Surrogate-model predictions

We ran ML-HSE06 on a nearest-neighbor pair of silicon replacing a carbon atom and rhenium at a carbon site in C [Fd-3m] (remark: shallow levels aren't counted) and found that its ε(+2/+1) referenced to the valence band edge is 2.18 eV.
We ran estimated HSE06 on In on Zn's site next to Se on O's site in B4 ZnO and found that its binding energy for E_F pinned at the valence band's top is -0.47 eV.
When Te on interstitial sites in the 0 charge state in Sc2O3 [Ia-3] (bixbyite) is calculated with estimated HSE06, the migration barrier is 1.29 eV.
When Te on N's site next to interstitial Cl in wurtzite AlN is calculated with ML-predicted HSE06, the binding energy (positive if they attract) (Fermi level at mid-gap) is 0.19 eV.
When Ge on the C site paired with Ge in place of one Si atom in 3C-SiC is calculated with ML-HSE06, the association energy for Ge_C(+1) + Ge_Si(0) → Ge_C–Ge_Si(+1) is -0.05 eV.
We ran ML-estimated HSE06 on Li on Hf's site next to Y on Hf's site in monoclinic HfO2 and found that its binding energy (attraction positive) for Li_Hf(+1) + Y_Hf(-1) → Li_Hf–Y_Hf(0) is 0.95 eV.
When Si_int in the +2 charge state in SnO [P4/nmm] (tetragonal) is calculated with ML-HSE06, the diffusion barrier is 1.14 eV.
When a complex of substitutional carbon on the lanthanum sublattice and an antimony atom occupying a lanthanum site in hexagonal La2O3 is calculated with ML-estimated HSE06, the binding energy of the +3 complex is 0.83 eV.
We ran ML-HSE06 on a nearest-neighbor pair of a Cr interstitial and a vacant O site in α-quartz SiO2 and found that its binding energy (positive if they attract) (v_O(0) + Cr_i(+2) → v_O–Cr_i(+2)) is 1.22 eV.
We ran ML-HSE06 on Re on the Ga site next to a K interstitial in InGaZnO4 [P2/m] (an ordered alloy) and found that its binding energy of the neutral pair is 0.13 eV.
We ran surrogate HSE06 on the first-neighbour pair formed by one Zr atom in place of a host W atom and B on the W sublattice in 2H-WS2 [P63/mmc] (remark: shallow levels aren't counted) and found that its depth of the -1/-2 level below the CBM is 0.9 eV.
We ran ML-HSE06 on a nearest-neighbor pair of Ca on the Zr site and C substituting for O in Hf0.5Zr0.5O2 in hafnia's polar orthorhombic form, with Hf and Zr in alternate (001) planes (remark: shallow levels aren't counted) and found that its transition level below conduction band (-2/-4) is 1.84 eV.